Estimated by a model fitted to DFT

Crystal & Symmetry & Case & Method & Result \\
\hline
CaF2 & Fm-3m & Si migration by the interstitial mechanism, fluorite-type, charge +2 & ML-r2SCAN & diffusion barrier 1.52 eV \\
SnO2 & P42/mnm & mobile interstitial Lu in charge state +3, rutile & surrogate r2SCAN & migration energy 1.37 eV \\
3C-SiC & - & vacancy-assisted S on C sites (with V_C) [0] & ML-estimated r2SCAN & migration barrier 4.2 eV \\
Si3N4 & P63/m & 0 state of diffusing C interstitials, β-phase & estimated r2SCAN & long-range migration barrier 1.11 eV \\
ZrSiO4 & I41/amd & migration of interstitial Ge, zircon-type, charge 0 & ML-estimated r2SCAN & energy barrier for diffusion (excluding formation) 0.41 eV \\
Al2O3 & C2/m & interstitial N diffusion, θ-phase, charge +3 & surrogate r2SCAN & rate-limiting migration barrier 1.18 eV \\
Ge & - & Au interstitial, q = +1, diamond-cubic & ML-predicted r2SCAN & migration barrier 0.18 eV \\
GaP & F-43m & +1 state of N_P bound to a nearest-neighbour P vacancy, zinc-blende & surrogate r2SCAN & activation energy for migration 2.76 eV \\
wurtzite BeO & - & La_int^+3 & ML-estimated r2SCAN & migration energy 2.83 eV \\
ZnS & F-43m & substitutional I on the S sublattice diffusing with a S vacancy [+3], zinc-blende & surrogate HSE06 & activation energy for migration 1.88 eV \\
orthorhombic Si2N2O & - & interstitial Sn atom, q = 0 & ML-r2SCAN & migration barrier 0.89 eV \\
CoSi2 & - & As_Co-V_Co pair, fluorite-type & ML-r2SCAN & energy barrier for diffusion (excluding formation) 3.05 eV \\